{"compound": "Au₂Ca₃CuSr₄Zn₆", "space_group": "P2/m, no. 10", "method": "ML-DFT (r2SCAN)", "shear modulus G [GPa]": 13.9}
{"compound": "Ba₃CaNp₂O₉", "space_group": "C2/m, no. 12", "method": "ML-DFT (r2SCAN)", "formation energy from the elements [eV per atom]": -3.34}